Estimates from a network trained on simulations for real and hypothetical materials (not calculations):

At the ML-r²SCAN+rVV10 level, amorphous Hf0.69C0.31 (2.515 g/cm3) (remark: a learned potential made the glass) shows a ΔE_form of -0.27 eV per atom.
According to ML-r²SCAN+rVV10 with HSE06 band edges, R-3m Ti5Al2C3(0001) on Pnma LaYO3(100) (remark: this method failed a lab check) has an electron Schottky barrier of 1.57 eV.
According to an ML model of the study of a defect (r²SCAN+rVV10, against HSE06's band edges), the hydrogen interstitial in As2Se5Sn2 [P-3m1] (remark: further charges may be stable) has a ΔEf of the defect at midgap under optimal growth conditions for its formation of 1.09 eV.
At the ML-DFT-r2SCAN level, Sc5P2Se4 [C2/m] shows a shear modulus of 53 GPa.
According to ML-r²SCAN+rVV10 with HSE06 band edges, I4/mcm Hf2Ge(211) on Pnma LaScO3(100) (remark: this method failed a lab check) has an electron Schottky barrier of 1.66 eV.
According to ML-r²SCAN+rVV10, the Li (110)–cubic perovskite-type KMgF3 (110) interface (remark: this method failed a lab check) has a work of interfacial separation per unit area of 0.65 J/m².
At the ML-DFT-r2SCAN level, BaCa7O40Ti16 [Fmm2] shows a shear modulus of 54 GPa.
According to ML-DFT-r2SCAN, O6RbSrTa2 [Fm-3m] has a predicted band gap of 0.00 eV.
At the ML model of the study of adsorption in HSE06 (starting from r²SCAN+rVV10's structures) level, the Co5Sc19SnY7Zr7 (100) surface [C2/m] shows a hybrid-DFT (HSE06) adsorption energy for *S of -3.88 eV.
According to ML-r²SCAN+rVV10, the Ag3Hf2 (3-2-12) surface [R-3] has a specific surface energy of 1.79 J/m².
At the ML-r²SCAN+rVV10 level, Li6Hf2O7 [C2/c] shows a predicted band gap of 4.88 eV.
At the ML-DFT-HSE06 level, Mg7O9Pt2 [Fm-3m] shows a formation energy of -2.20 eV per atom.